Surrogate-model predictions

surrogate HSE06 run on bixbyite In2O3 [Ia-3], fluorine replacing an oxygen atom next to a lithium atom occupying an indium site finished: binding energy of the +1 complex = 0.75 eV
ML-HSE06 run on diamond cubic Si [Fd-3m], Be on Si's site next to interstitial F finished: charge-neutral pair binding energy = 2.79 eV
ML-estimated HSE06 run on rutile SnO2, Nb_Sn substitutional defect immediately neighbouring substitutional As on the O site (remark: shallow levels aren't counted) finished: ε(+6/+4) − E_V = 0.81 eV
ML-predicted HSE06 run on A-La2O3, interstitial O atom directly beside substitutional Sn on the La site (remark: shallow levels aren't counted) finished: thermodynamic +1/-1 level above the valence band = 1.87 eV
surrogate HSE06 run on zinc-blende GaAs, Sn substituting for Ga paired with an extra, interstitial Be atom finished: binding energy for Sn_Ga(+1) + Be_i(0) → Sn_Ga–Be_i(+1) = 0.22 eV
ML-estimated HSE06 run on alpha-quartz SiO2, nearest-neighbour configuration of N at an interstitial site and Al substituting for Si (remark: shallow levels aren't counted) finished: ε(-1/-2) − E_V = 5.25 eV
ML-HSE06 run on wurtzite GaN [P63mc], complex of Ga on the N site and Ge at a Ga site (remark: shallow levels aren't counted) finished: position of the +5/+3 level above the VBM = 0.28 eV
ML-predicted HSE06 run on diamond-cubic Ge [Fd-3m], In replacing a Ge atom next to interstitial C (remark: shallow levels aren't counted) finished: E(0/-1) − E_VBM = 0.46 eV